Machine-learning estimates, not calculations

Formula & Functional & Remark & Result \\
\hline
orthorhombic SiS2(110) with a fcc Ni(100) overlayer & estimated r²SCAN+rVV10 & this method failed a lab check: work of separation & work of separation per unit area 1.35 J m-2 \\
cation-ordered rock-salt Li3NbO4(100) with a Heusler Co2MnSn(100) overlayer & estimated r²SCAN+rVV10 & this method failed a lab check: work of separation & work of separation per unit area 1.91 J m-2 \\
Hf(0001) on W5Si3(101) (W5Si3 structure) & estimated r²SCAN+rVV10 & this method has passed no lab check, and failed one on pairs that react & interface separation energy 4.52 J m-2 \\
Mg(0001) on Ta2Si(101) (CuAl2 structure) & estimated r²SCAN+rVV10 & this method has passed no lab check, and failed one on pairs that react & interface separation energy 2.22 J m-2 \\
P-31m InSiTe3(0001) on P63/m Ba4Ta2O9(0001) & estimated r²SCAN+rVV10 & - & work of separation per unit area 0.42 J m-2 \\
orthorhombic SrBi2Ta2O9(100) with an orthorhombic Ru5Si3(100) overlayer & estimated r²SCAN+rVV10 & this method failed a lab check: work of separation & work of separation per unit area 2.11 J m-2 \\
bcc Mo(100) with a hexagonal Ni3N(11-21) overlayer & estimated r²SCAN+rVV10 & - & work of separation per unit area 4.63 J m-2 \\
fcc Ag(111) with an orthorhombic PtSi(101) overlayer & estimated r²SCAN+rVV10 & - & work of separation per unit area 2.14 J m-2 \\
Pm-3m ScRh3(111) on P42/mnm MgF2(101) & estimated r²SCAN+rVV10 & this method failed a lab check: work of separation & work of separation per unit area 0.98 J m-2 \\
I4/mmm MoSi2(001) on P4/mbm YB4(001) & estimated r²SCAN+rVV10 & - & work of separation per unit area 3.11 J m-2 \\
Pm-3m BaMoO3(100) on Fm-3m Fe3Si(100) & estimated r²SCAN+rVV10 & - & work of separation per unit area 4.61 J m-2 \\
trigonal Ta2C(01-11) with a rock-salt ThP(100) overlayer & estimated r²SCAN+rVV10 & - & work of separation per unit area 2.27 J m-2 \\
orthorhombic GdAlO3(100) with a cubic ZrB12(110) overlayer & estimated r²SCAN+rVV10 & this method failed a lab check: work of separation & work of separation per unit area 2.54 J m-2 \\
monoclinic CuAl(10-1) with a cubic LuPd(100) overlayer & estimated r²SCAN+rVV10 & - & work of separation per unit area 3.08 J m-2 \\
cubic LaZn(110) with a cubic SrMg(111) overlayer & estimated r²SCAN+rVV10 & - & work of separation per unit area 1.44 J m-2 \\
half-Heusler TaRuSb(110) with a tetragonal CuAl2(110) overlayer & estimated r²SCAN+rVV10 & this method failed a lab check: work of separation & work of separation per unit area 2.79 J m-2 \\
TiSi2-type RuAl2(001) with an orthorhombic BaBr2(001) overlayer & estimated r²SCAN+rVV10 & - & work of separation per unit area 0.62 J m-2 \\
zinc-blende ZnTe(110) with a tetragonal ZrSiSe(001) overlayer & estimated r²SCAN+rVV10 & this method failed a lab check: work of separation & work of separation per unit area 0.22 J m-2 \\
cubic LaPb3(111) with a cubic YZn(100) overlayer & estimated r²SCAN+rVV10 & - & work of separation per unit area 1.96 J m-2 \\
SiO2(001) [I-42d] with a Ruddlesden-Popper Ba2ZrS4(001) overlayer & estimated r²SCAN+rVV10 & - & work of separation per unit area 1.87 J m-2 \\
rhombohedral Ga2O3(01-12) with a tetragonal CaMoO4(001) overlayer & estimated r²SCAN+rVV10 & - & work of separation per unit area 1.63 J m-2 \\
P21/m Ta2Se3(10-1) on I4/mcm Co2B(101) & estimated r²SCAN+rVV10 & - & work of separation per unit area 1.51 J m-2 \\
rhombohedral MoS2(0001) with a cubic RuAl(111) overlayer & estimated r²SCAN+rVV10 & this method failed a lab check: work of separation & work of separation per unit area 1.66 J m-2 \\
P63/mmc C(0001) on Fm-3m Be2C(111) & estimated r²SCAN+rVV10 & this method failed a lab check: work of separation & work of separation per unit area 0.39 J m-2 \\